Surrogate-model predictions

| Compound | Theory | Remark | Result |
|---|---|---|---|
| Ca (001) on a V2O5 (001) substrate | ML-estimated r²SCAN+rVV10 | this method failed a lab check: a work of adhesion's change between two substrates | interface separation energy 3.42 J/m^2 |
| Cr(110) on Ti-ended CaTiO3(010) (orthorhombic perovskite structure) | ML-estimated r²SCAN+rVV10 | this method failed a lab check: a work of adhesion's change between two substrates | interface separation energy 2.21 J/m^2 |
| Pnma IrGe(001) on Pmc21 AlGaN2(100) [wurtzite (11-20)] | ML-estimated r²SCAN+rVV10 | this method failed a lab check: work of separation | work of separation per unit area 2.33 J/m^2 |
| P-6m2 TaN(10-10) on Pm-3m TmTl(100) | ML-estimated r²SCAN+rVV10 | - | work of separation per unit area 3.09 J/m^2 |
| Cmc2_1 Ca3Ti2O7 (100)/I-42m Cu2CdSnS4 (001) stack | ML-estimated r²SCAN+rVV10 | - | work of separation per unit area 0.81 J/m^2 |
| Pm-3m MgAu (110)/Pnma Ca2Ge (100) stack | ML-estimated r²SCAN+rVV10 | this method failed a lab check: work of separation | work of separation per unit area 1.16 J/m^2 |
| P6_3/mmc Tm (10-11)/P6_222 NbGe2 (10-10) stack | ML-estimated r²SCAN+rVV10 | - | work of separation per unit area 3.25 J/m^2 |
| P6_3/mmc Pm (0001)/P6/mmm ThNi2 (10-10) stack | ML-estimated r²SCAN+rVV10 | - | work of separation per unit area 3.42 J/m^2 |
| P6_3/mmc Cr2AlC (0001)/Fm-3m Na2Te (111) stack | ML-estimated r²SCAN+rVV10 | this method failed a lab check: work of separation | work of separation per unit area 0.59 J/m^2 |
| Au(111) on Mg-ended KMgF3(001) (cubic perovskite structure) | ML-estimated r²SCAN+rVV10 | this method failed a lab check: a work of adhesion's change between two substrates | interface separation energy 0.47 J/m^2 |
| Pmmn Ag3Sn (100)/Pnnm CuSe2 (001) stack | ML-estimated r²SCAN+rVV10 | - | work of separation per unit area 1.15 J/m^2 |
| P6_3/mmc Ru (10-11)/Pmmn Ag3Sn (001) stack | ML-estimated r²SCAN+rVV10 | - | work of separation per unit area 3.21 J/m^2 |
| Pm-3m ErMg(110) on Fm-3m NdTe(100) | ML-estimated r²SCAN+rVV10 | - | work of separation per unit area 1.38 J/m^2 |
| P4/mmm MnPt (110)/P-3m1 MgO2H2 (0001) stack | ML-estimated r²SCAN+rVV10 | this method failed a lab check: work of separation | work of separation per unit area 0.45 J/m^2 |
| V (110) on a RuO2 (110) substrate | ML-estimated r²SCAN+rVV10 | this method has passed no lab check, and failed one on pairs that react | interface separation energy 5.86 J/m^2 |
| Pb (111) on a Sr2TiO4 (001) substrate | ML-estimated r²SCAN+rVV10 | this method failed a lab check: a work of adhesion's change between two substrates | interface separation energy 0.54 J/m^2 |
| Fm-3m Yb (110)/Fm-3m Mg2Si (110) stack | ML-estimated r²SCAN+rVV10 | this method failed a lab check: work of separation | work of separation per unit area 1.52 J/m^2 |
| Pm-3m YAg (110)/P6_3/mmc Pt2B (0001) stack | ML-estimated r²SCAN+rVV10 | - | work of separation per unit area 3.76 J/m^2 |
| Fm-3m Cu(111) on P-3m1 BaMg2Bi2(0001) | ML-estimated r²SCAN+rVV10 | this method failed a lab check: work of separation | work of separation per unit area 1.46 J/m^2 |
| Fm-3m ZrB12 (110)/P4_2/mnm V8N (100) stack | ML-estimated r²SCAN+rVV10 | - | work of separation per unit area 6.09 J/m^2 |
| Ir (001) on a LaInO3 (001) substrate | ML-estimated r²SCAN+rVV10 | this method failed a lab check: a work of adhesion's change between two substrates | interface separation energy 2.21 J/m^2 |
| Immm Na2PtO2 (011)/I4_1/amd ScVO4 (101) stack | ML-estimated r²SCAN+rVV10 | - | work of separation per unit area 1.36 J/m^2 |
| Fm-3m DyH2(111) on P-3m1 ZrS2(0001) | ML-estimated r²SCAN+rVV10 | this method failed a lab check: work of separation | work of separation per unit area 1.67 J/m^2 |
| Pm-3m KMgF3 (100)/P4/nmm SnO (001) stack | ML-estimated r²SCAN+rVV10 | - | work of separation per unit area 0.3 J/m^2 |